# Estimates from a network trained on simulations for real and hypothetical materials (not simulated directly)

| Crystal | Functional | Result |
|---|---|---|
| hexagonal MoTe2 (0001) with a rhombohedral BaTiO3 (11-20) overlayer | ML-r2SCAN+rVV10 with HSE06 band edges | valence band lineup (BaTiO3 measured from MoTe2) -2.01 eV |
| InGaP2 (001) [zincblende (100)] with a SiGe (110) overlayer | ML-r2SCAN+rVV10 with HSE06 band edges | valence band lineup (SiGe measured from InGaP2) 0.62 eV |